{"formula": "trigonal AlSReO8", "sg": "P3m1", "xc": "ML-r2SCAN + spin-orbit coupling", "CB spin-splitting coefficient α [eV Å]": 0.1552}
{"formula": "cubic Rb2NaRhF6", "sg": "Fm-3m", "xc": "ML-r2SCAN + spin-orbit coupling", "CB spin-splitting coefficient α [eV Å]": 0.0000}
{"formula": "rhombohedral HfTaCoNiSi2", "sg": "R3m", "xc": "ML-r2SCAN + spin-orbit coupling", "CB spin-splitting coefficient α [eV Å]": 0.1006}
{"formula": "rhombohedral RbAsF6", "sg": "R-3", "xc": "ML-r2SCAN + spin-orbit coupling", "CB spin-splitting coefficient α [eV Å]": 0.0000}
{"formula": "orthorhombic KHCO2", "sg": "Cmcm", "xc": "ML-r2SCAN + spin-orbit coupling", "CB spin-splitting coefficient α [eV Å]": 0.0000}
{"formula": "monoclinic SrV2O6", "sg": "P21/c", "xc": "ML-r2SCAN + spin-orbit coupling", "CB spin-splitting coefficient α [eV Å]": 0.0000}
{"formula": "monoclinic RbScGeS3", "sg": "P21/m", "xc": "ML-r2SCAN + spin-orbit coupling", "CB spin-splitting coefficient α [eV Å]": 0.0000}
{"formula": "K2PtTe2", "sg": "Cmcm", "xc": "ML-r2SCAN + spin-orbit coupling", "CB spin-splitting coefficient α [eV Å]": 0.0000}